Rough figures, taken from calculations and perturbed at random.

For an yttrium–silicon defect pair (Y_Al–Si_Al) in wurtzite aluminum nitride (P6₃mc), the lowest energy found at a separation of 4.37 Å relative to the nearest-neighbor pair (charge state +1) expected from approximate r²SCAN is about -0.1 eV.
Question: For migration of the S_N–V_N pair in wurtzite gallium nitride (charge state +2) (remark: The guest and the vacancy have formal charges of one sign, so they may repel, and be kept together only by the definition), what is the upper-bound estimate of the three-dimensional migration energy barrier in approximate r²SCAN? Answer: about 4.2 eV.
Going by approximate HSE, the association energy (neutral defects, positive means attraction) for C on B's site next to C on N's site in BN (F-43m) should be about 6.50 eV.
Using approximate HSE, we find that the association energy ((V_Zn–V_Zn)⁺ formed from V_Zn⁰ + V_Zn⁺, positive means attraction) for a zinc divacancy (V_Zn–V_Zn) in zinc-blende ZnS (F4̄3m) (remark: v_Zn–v_Zn(+1) can rearrange into a lower defect; the host may rearrange around v_Zn–v_Zn(+1); v_Zn–v_Zn can rearrange into a lower defect; the host may rearrange around v_Zn(+1)) is 1.6 eV.
Using approximate HSE06 + SOC, we find that the barrier height for electrons going from the first layer to the second layer for the junction between ZnSSe (Se fraction 0.6875) and ZnCdS (Zn fraction 0.75), (001) orientation, at the in-plane lattice constant of ZnS₀.₃₁₂₅Se₀.₆₈₇₅ is about -0.20 eV.
For Pd-doped hcp-Co at 800 K, the GB segregation energy at the energetically preferred site expected from approximate r²SCAN is -0.1 eV.
In the case of a hafnium–germanium defect pair (Hf_Al–Ge_Al) in 2H-aluminum nitride, the association energy (neutral defects, positive means attraction) from approximate HSE is about 1.34 eV.
For the S_Si impurity at film site 1 in wide sample 8 of the Si/a-Ti₀.₅₀Si₀.₅₀ interface (local coordination 4 Ti + 3 Si), the ΔSBH for electrons expected from approximate r2SCAN (VASP, unrelaxed) is 0.11 eV.
Note on a hydrogen–oxygen defect pair (Hᵢ–O_N) in h-boron nitride: association energy (Fermi energy at mid-gap, positive means attraction) with approximate HSE is about 1.6 eV.
For the highest saddle-point energy for solute jumps for migration of the Ag_Co–V_Co pair in fluorite-type cobalt disilicide, the approximate r²SCAN value is about 2.2 eV.
Entry for Im-3m Nb(110) on I4/mcm Co2B(211): approximate r2SCAN+rVV10 separation work = 5.1 J/m².
For Al replacing Ge or Si at the interface between Si₀.₅Ge₀.₅ and the Si(111) substrate (areal density 0.65 × 10¹⁴ cm⁻²) (remark: the alloy is an ordered stand-in), the segregation energy E_seg from the Si₀.₅Ge₀.₅ interior expected from approximate r²SCAN is 0.06 eV.
